Output of a DFT surrogate for real and hypothetical materials

[ML-DFT (r2SCAN)] Cr2Ti2Zr2CaSe12 [C2/c]: elastic stiffness constant C13 = 20 GPa
[ML-r2SCAN+rVV10] Dy2CdO2(BH4)2Br2 [P-3]: hole DOS mass mdh = 2.84 m_e
[ML-DFT (r2SCAN)] Ga3Pd12Sb [P4/mmm]: ħω_p (max) = 3.48 eV
[ML-DFT (r2SCAN)] In4Li3Ca8N5 [Immm]: bulk resistivity × electron mean free path = 50.1 ×10⁻¹⁶ Ω m²
[ML-hybrid DFT (HSE06)] Ba8CuLi16B7O32 [C2]: FM stabilisation energy against the most favourable competing order = -2 meV per magnetic atom
[ML-DFT (r2SCAN)] Pt2Ni7 [P-31m]: bulk modulus (K) = 222 GPa
[ML-DFT (r2SCAN)] Cd3Y6Ac6Rb8O25 [R32]: Debye temperature (ΘD) = 316 K
[ML-r2SCAN+rVV10] NbSe3(001)/orthorhombic CsPbBr3(010): interface dipole potential step ΔV = -0.08 eV
[ML-DFT (r2SCAN)] W3Rh3FeAl11La [Cmce]: lowest plasmon frequency = 18.0 eV
[ML-DFT (r2SCAN)] Gd5Pb3In [P63/mcm]: total solar absorptance of an opaque surface = 49.8 %
[ML-r2SCAN+rVV10] RhPt3Te8 [C2/m]: ħω_p (max) = 3.89 eV
[ML-r2SCAN + SOC] Ta3Zn2La3O14 [R-3m]: conduction-band spin splitting = 0.0 meV
[ML-DFT (r2SCAN)] La5Ni2Bi9Pd3Au [P3]: CIE L* = 77.2
[ML-DFT (r2SCAN)] Ga8MnMo [Pm-3m]: density = 6.72 g/cm³
[ML-DFT (r2SCAN)] NbHfCSe [P-6m2]: elastic stiffness constant C12 = 96 GPa
[ML-DFT (r2SCAN)] Pr3Al9Sb4Mo15 [P3m1]: formation energy per atom including spin-orbit coupling = -0.28 eV per atom
[ML-DFT (r2SCAN)] Zn9VRh2 [P4/mmm]: imaginary part of the interband dielectric function at 0.5 eV = 63
[ML-r2SCANh] Am12Zn8O25 [Pmm2]: average volume per atom = 13.7 Å³ per atom
[ML-r2SCAN+rVV10, against HSE06's band edges] magnesium telluride [F-43m], Li atom occupying a Mg lattice site: depth ΔE of the deepest defect level from the closer of Ec and Ev = 0.74 eV
[ML-DFT (r2SCAN)] HAcNi [Pnma]: Young's modulus = 56 GPa
[ML-r2SCAN+U shifted to the HSE06 gap] KGeCrF6 [P-31c]: ordinary-ray index of refraction at a wavelength of 589 nm = 1.54
[ML-r2SCAN+rVV10 shifted to the HSE06 gap] Ba2OS [Pnma]: Abbe no. = 18.0
[ML-r2SCAN+rVV10] Ta(110)/RuIn3(101): interface dipole potential step ΔV = 0.86 eV
[ML-DFT (r2SCAN)] Au2SrSe4 [I4_1/a], for T = 300 K: isochoric volumetric heat capacity = 1.54 MJ/(m³ K)
[ML-DFT (r2SCAN)] In4Rh5Sc [P4/mmm]: r.m.s. Fermi speed = 4.82 ×10⁵ m/s
[ML-DFT (r2SCAN)] AgGaPt6Ba2 [C2/m]: density = 12.4 g/cm³
[ML-DFT (r2SCAN)] MgYB4 [Pm-3m]: R(450 nm) = 32.3 %
[ML-r2SCAN+rVV10] LiY5Si3 [P-62m]: lowest plasma frequency ωp = 1.50 eV
[ML-DFT (r2SCAN)] La2Cu3 [R-3m]: imaginary part of the interband dielectric function at 1.5 eV = 24.7
[ML-DFT (r2SCAN)] Cu3AgDy2Si4 [I4mm]: electronic DOS g(EF) = 0.244 per eV per atom
[ML-DFT (r2SCAN)] AlCo4Mn [Cmmm]: elastic stiffness constant C13 = 123 GPa
[ML-DFT (r2SCAN)] Sn3ZrO8 [Immm]: vib. free energy (100 K) = 68.6 meV per atom